Estimates, from a fitted model

# ML-estimated fundamental gap [electron volts]
Sr2HgS5 2.35
Cs3Sb1.8Bi0.2Br9 2.47
Rb2Zn3Se3.2S0.8 3.06
Ce0.86Sm0.14O1.9 3.17
InAgGeTe4 0.82
Nb2Al3Br11 2.26
BaIn0.2Li1.8SnS4 2.97
CsMgSbS4 2.56
K0.9Cs0.1Pb2Cl5 4.30
Ga5In3O12 3.72
Ge0.08Pb0.9Se0.92S0.1 0.31
CsMnZn4Ga5Te14 1.52
Al0.8Ga0.13As0.2P0.87 2.13
Cd6N7 0.94
Si0.2Ge0.8S2 3.37
Zr0.7Hf0.3Se2 1.01
Eu0.3La0.7TaO4 3.99
Os0.46Ru0.54SbS 0.92
NaLi3MoO5 3.63
CsI0.57Cl0.43 6.51
SrAg2SnSe4 1.23
LiZnP0.85As0.15 1.94
Bi3AsO7 3.04
La2Si2Se2O5 3.53
BaSr2Sb2 [I4/mmm] 1.56
Ca6Ge6O24H12 [R-3] 5.67
La(InTe2)3 0.69
RbSiSbS4 2.59
Ba3Mn2O7.98S0.02 1.73
KSrBr3 6.21
Sr3YbSe7 1.20
EuSnLi2O4 2.34